1. tetragonal Hf₃Te₂(001) on top of rhombohedral CsICl₂(112̄0), fit 2: ML-r2SCAN+rVV10 with HSE06 band edges (remark: this method failed a lab check) electron barrier 1.03 eV
2. fcc Al(100) on top of orthorhombic InBr(010): ML-r2SCAN+rVV10 with HSE06 band edges (remark: this method failed a lab check) electron barrier 0.90 eV
3. tetragonal TiSb₂(112) on top of tetragonal HgCdTe₂(001) [zincblende (100)]: ML-r2SCAN+rVV10 with HSE06 band edges (remark: this method failed a lab check) electron barrier -0.16 eV
4. α-V₃S(110) on top of tetragonal PbTiO₃(100): ML-r2SCAN+rVV10 with HSE06 band edges (remark: this method failed a lab check) electron barrier 0.35 eV
5. rhombohedral PdCoO₂(011̄2) on top of 4H SiC(101̄0): ML-r2SCAN+rVV10 with HSE06 band edges (remark: this method failed a lab check) electron barrier 1.83 eV
6. Fm-3m VN(100) on Pnma BaCO3(001): ML-r2SCAN+rVV10 with HSE06 band edges (remark: this method failed a lab check) electron barrier 2.81 eV
7. P63/mmc Dy(0001) on P42/mnm MgF2(110): ML-r2SCAN+rVV10 with HSE06 band edges (remark: this method failed a lab check; 4f levels left out) electron barrier 1.86 eV
8. hexagonal Ni₃N(0001) on top of orthorhombic Ba₂ZnBi₂(010): ML-r2SCAN+rVV10 with HSE06 band edges (remark: this method failed a lab check) electron barrier 0.04 eV
9. tetragonal TaAs(001) on top of orthorhombic CaTiO₃(010): ML-r2SCAN+rVV10 with HSE06 band edges (remark: this method failed a lab check) electron barrier 0.32 eV
10. hexagonal Co(0001) on top of HgS(111)A (F4̄3m): ML-r2SCAN+rVV10 with HSE06 band edges (remark: this method failed a lab check) electron barrier -0.63 eV
11. hexagonal WN(101̄2) on top of monoclinic Ba₂Bi₂O₅(101̄): ML-r2SCAN+rVV10 with HSE06 band edges (remark: this method failed a lab check) electron barrier 0.48 eV
12. tetragonal CuAl₂(101) on top of orthorhombic BeSiN₂(010): ML-r2SCAN+rVV10 with HSE06 band edges (remark: this method failed a lab check) electron barrier 3.18 eV
13. Fm-3m TaC(100) on P42/mnm MgF2(100): ML-r2SCAN+rVV10 with HSE06 band edges (remark: this method failed a lab check) electron barrier 1.83 eV
14. tetragonal Sr₂Nb₅O₉(001) on top of cubic ZrO₂(110), fit 2: ML-r2SCAN+rVV10 with HSE06 band edges (remark: this method failed a lab check) electron barrier 1.12 eV
15. orthorhombic ScGe₂(010) on top of cubic La₂O₃(110): ML-r2SCAN+rVV10 with HSE06 band edges (remark: this method failed a lab check) electron barrier 1.11 eV
16. hexagonal WC(101̄0) on top of orthorhombic Ag₂SeO₄(001): ML-r2SCAN+rVV10 with HSE06 band edges (remark: this method failed a lab check) electron barrier 0.59 eV